formula & space group & system & method & remark & result \\
\hline
Li$_{3}$Ba$_{3}$La$_{5}$O$_{12}$ & Pm, #6 & - & ML-HSE06 & - & static dielectric constant ε$_{0}$ 28.7 \\
MnIr & P4/mmm, #123 & - & ML-r2SCAN & - & average linear thermal expansion coefficient at 300 K 9.2 ppm/°C \\
glassy Si$_{0.66}$Hf$_{0.26}$Ca$_{0.08}$O$_{1.92}$ & - & - & ML-r2SCAN+rVV10 & a learned potential made the glass & elastic modulus (E) 75 GPa \\
GeZr$_{3}$O$_{8}$ & P1, #1 & O vacancy (Va$_{O}$) diffusion, ion charge: -2, path: the easiest & ML-r2SCAN on a learned potential's paths & - & activation energy for migration 0.67 eV \\
CsK$_{6}$BiO$_{6}$ & R$\bar{3}$m, #166 & - & ML-r2SCAN & - & average electron effective mass 0.53 m0 \\
(041) Hf$_{2}$BeCu$_{5}$ surface & Pbam, #55 & - & ML-r2SCAN & - & surface energy γ 1.86 J m-2 \\
Pt(001) on TiO2-ended BaTiO3(001) (cubic perovskite structure) & - & - & ML-r2SCAN+rVV10 & this method failed a lab check & ideal work of separation 1.60 J m-2 \\
orthorhombic potassium calcium fluoride & Pnma, #62 & native Ca interstitial, in the growth that favours it most & ML-r2SCAN with HSE06 band edges & further charges may be stable & defect formation energy E^f for a mid-gap Fermi level -2.01 eV \\
interface of NaSbO$_{3}$ with La$_{0.5}$Y$_{0.5}$Ga$_{0.25}$Sc$_{0.75}$O$_{3}$ grown on YInO$_{3}$(001) & - & - & an ML model of a dielectric-dependent hybrid + spin-orbit coupling & this method failed a lab check & valence band lineup (NaSbO$_{3}$ measured from La$_{0.5}$Y$_{0.5}$Ga$_{0.25}$Sc$_{0.75}$O$_{3}$) -0.56 eV \\
CsPb$_{3}$Bi & I4mm, #107 & - & ML-r2SCAN & - & modulus of rigidity (G) 7.9 GPa \\
amorphous SiO$_{2}$/HfO$_{2}$ with a mixed-oxide dipole layer (75% B, 25% Ca) & - & - & ML-r2SCAN & a learned potential made the glass; this method failed a lab check; the HfO2 is largely crystalline & gate threshold voltage shift -0.463 V \\
amorphous Ni59Pt20Nb21 & - & - & ML-r2SCAN & a learned potential made the glass & E$_{form}$ -0.18 eV per atom \\
Sr$_{3}$Ag$_{2}$Te$_{4}$ & P$\bar{1}$, #2 & - & ML-r2SCAN and r2SCAN+rVV10 & - & static dielectric constant ε$_{0}$ 13.1 \\
Ba3Lu2MoO9 & P-3m1 & - & ML-r2SCAN & - & mean κ$_{lat}$ at 300 K with no phonon–isotope scattering (r2SCAN phonon BTE) 3.22 W m⁻¹ K⁻¹ \\
ordered Ba$_{0.5}$Sr$_{0.5}$ZnSn & P$\bar{3}$m1, #164 & - & ML-r2SCAN & - & enthalpy of formation -0.62 eV per atom \\
K$_{3}$GaSe$_{3}$ & P2$_{1}$/c, #14 & - & ML-r2SCAN+rVV10 & - & hole effective mass 5.1 m0 \\
Y$_{5}$Si$_{3}$ on a ZnO(10$\bar{1}$0) substrate & - & - & ML-r2SCAN with HSE06 band edges & this method failed a lab check & φ$_{Bn}$ -0.25 eV \\
amorphous Sr0.7Al0.3O0.84N0.21 on 4H-SiC & - & - & ML-r2SCAN with hybrid band edges & a learned potential made the glass; this method failed a lab check & conduction band discontinuity (barrier for electrons) -0.31 eV \\
La$_{2}$Sr$_{2}$SbAsO$_{6}$ & P2$_{1}$, #4 & temperature: 300 & ML-r2SCAN & - & mean κ$_{lat}$ at 300 K with no phonon–isotope scattering (r2SCAN phonon BTE) 1.46 W m⁻¹ K⁻¹ \\
Ti$_{2}$Mo$_{2}$Rh & I4/mmm, #139 & - & ML-r2SCAN & - & bulk modulus B 214 GPa \\
BaCaBiSbO$_{6}$ & P$\bar{1}$, #2 & - & ML-HSE06 & - & predicted bandgap 3.27 eV \\
(102) YCuSe$_{2}$ surface & P2/m, #10 & - & ML-r2SCAN & - & surface energy γ 0.38 J m-2 \\
(001) CrPSe$_{4}$ surface & P$\bar{1}$, #2 & - & ML-RPBE & - & energy of carbon adsorption with the revised Perdew–Burke–Ernzerhof (RPBE) functional 4.36 eV \\
SrPtGa2Si & Imm2 & - & ML-r2SCAN & - & electrical resistivity at 300 K 20.5 micro-ohm cm \\